{"formula": "LaIn2Sc6", "sg": "P4/mmm", "xc": "ML-r²SCAN", "transverse sound speed [km/s]": 2.78}
{"formula": "LaSrNi4Co2", "sg": "P-6m2", "xc": "ML-r²SCAN", "transverse sound speed [km/s]": 2.24}
{"formula": "Ge₄H₁₀CrN₂O₅", "sg": "P-1, triclinic", "xc": "ML-r²SCAN+rVV10", "transverse sound speed [km/s]": 1.88}
{"formula": "Sr₄Zn", "sg": "Fm-3m, cubic", "xc": "ML-r²SCAN", "transverse sound speed [km/s]": 1.63}
{"formula": "Ba2CaBi2", "sg": "Cmc21", "xc": "ML-r²SCAN", "transverse sound speed [km/s]": 1.53}
{"formula": "MgZnCo₄P₄", "sg": "C2/m, monoclinic", "xc": "ML-r²SCAN", "transverse sound speed [km/s]": 3.62}
{"formula": "Mg₂Rh₃Si", "sg": "P-3m1, trigonal", "xc": "ML-r²SCAN", "transverse sound speed [km/s]": 3.49}
{"formula": "Sr₆AsO₈", "sg": "Fm-3m, cubic", "xc": "ML-r²SCAN", "transverse sound speed [km/s]": 3.29}
{"formula": "MnAl4VCoC2", "sg": "F-43m", "xc": "ML-r²SCAN", "transverse sound speed [km/s]": 4.78}
{"formula": "La₄AuTe₂S", "sg": "P2/m, monoclinic", "xc": "ML-r²SCAN+rVV10", "transverse sound speed [km/s]": 1.95}
{"formula": "Ca₆CeSn₁₂Rh₆Au₃", "sg": "P1, triclinic", "xc": "ML-r²SCAN", "transverse sound speed [km/s]": 2.06}
{"formula": "YbZnIn", "sg": "P6₃/mmc, hexagonal", "xc": "ML-r²SCAN", "transverse sound speed [km/s]": 2.10}
{"formula": "Ca2AuPdN", "sg": "P4/mmm", "xc": "ML-r²SCAN", "transverse sound speed [km/s]": 2.40}
{"formula": "YAuGa2", "sg": "P4/mmm", "xc": "ML-r²SCAN", "transverse sound speed [km/s]": 2.21}
{"formula": "SrZn₈Ag₃Pd₂₄Pt₂", "sg": "I4/mmm, tetragonal", "xc": "ML-r²SCAN", "transverse sound speed [km/s]": 1.98}
{"formula": "NiAu₇Zn₄", "sg": "P-1, triclinic", "xc": "ML-r²SCAN", "transverse sound speed [km/s]": 1.31}
{"formula": "ZnNi₂Te₂Pt₄", "sg": "P-1, triclinic", "xc": "ML-r²SCAN", "transverse sound speed [km/s]": 1.71}
{"formula": "YTiSi", "sg": "P-62m", "xc": "ML-r²SCAN", "transverse sound speed [km/s]": 3.70}
{"formula": "Pd₆Au₂BP", "sg": "R-3, rhombohedral", "xc": "ML-r²SCAN", "transverse sound speed [km/s]": 1.60}
{"formula": "BaPd₂Ga₂Al", "sg": "Cmcm, orthorhombic", "xc": "ML-r²SCAN", "transverse sound speed [km/s]": 2.32}
{"formula": "TaLa₆Cu", "sg": "P4/mmm, tetragonal", "xc": "ML-r²SCAN", "transverse sound speed [km/s]": 1.50}
{"formula": "Hf₃SSi₃", "sg": "C2/m, monoclinic", "xc": "ML-r²SCAN", "transverse sound speed [km/s]": 3.06}
{"formula": "Mn3Cu", "sg": "I-4", "xc": "ML-r²SCAN", "transverse sound speed [km/s]": 2.71}
{"formula": "Pd₆CuSb", "sg": "P-6m2, hexagonal", "xc": "ML-r²SCAN", "transverse sound speed [km/s]": 1.76}